Machine-learning estimates, not calculations

## MgO (Fm-3m), F_O-Sn_Mg complex
surrogate HSE06 results
neutral complex dissociation energy: 1.25 eV

## cubic BN, S_N substitution next to a Sr atom occupying a B site
ML-predicted HSE06 results
remark: shallow levels aren't counted
+2/+1 level relative to the VBM: 0.59 eV

## zinc-blende GaAs, interstitial Cu beside Sr replacing a Ga atom
surrogate HSE06 results
binding energy (positive if they attract) (between neutral defects): 1.84 eV

## θ-Al2O3, C on Al's site next to interstitial Co
ML-estimated HSE06 results
remark: shallow levels aren't counted
+1/0 ionization level above the VBM: 3.73 eV

## polar orthorhombic HfO2, +1 state of interstitial Au atoms
surrogate r2SCAN results
migration barrier: 1.28 eV

## alpha-quartz SiO2 (P3221), F_i interstitial beside the silicon vacancy
ML-HSE06 results
pair binding energy (v_Si(0) + F_i(0) → v_Si–F_i(0)): 2.23 eV

## wurtzite ZnO, nearest-neighbor pair of a cobalt interstitial and chlorine substituting for oxygen
ML-estimated HSE06 results
remark: shallow levels aren't counted
+3/+2 charge-state transition energy above the VBM: 0.7 eV

## monoclinic ZrO2 (P21/c), first-neighbour pair formed by the C_i defect and La substituting for Zr
estimated HSE06 results
binding energy (Fermi level at the host's own trapped hole's level): 0.36 eV

## 4H-SiC, In occupying one C site directly beside a single P atom replacing Si
ML-estimated HSE06 results
remark: shallow levels aren't counted
transition level below conduction band (+1/0): 2.05 eV

## zinc-blende InP, Mg on the In sublattice and one Zr atom in place of a host In atom on neighbouring sites
estimated HSE06 results
binding energy at E_F = the conduction band's bottom: 0.28 eV

## Ge-I, extra Cr atom between lattice sites paired with the Li_i defect at nearest-neighbour distance
estimated HSE06 results
remark: shallow levels aren't counted
+2/+1 charge-state transition energy above the VBM: 0.33 eV

## cubic Y2O3 (Ia-3), Be_Y-P_O pair
ML-estimated HSE06 results
binding energy with pair and constituents neutral: 3.37 eV

## beta-Si3N4 (P63/m), B on Si's site next to a vacancy of Si
ML-HSE06 results
energy lowering upon pairing, B_Si(0) + v_Si(0) → B_Si–v_Si(0): 1.29 eV

## cubic diamond (C), substitutional O atom paired with vanadium at an interstitial site
ML-predicted DFT-HSE06 results
remark: shallow levels aren't counted
transition level above valence band (+2/+1): 0.21 eV

## zinc-blende CdTe, complex of arsenic in place of one tellurium atom and interstitial manganese
ML-estimated HSE06 results
binding energy, neutral complex from neutral partners: 1.79 eV

## A-type La2O3, single La vacancy adjacent to an interstitial C atom
ML-predicted HSE06 results
remark: shallow levels aren't counted
-3/-5 level relative to the VBM: 4.45 eV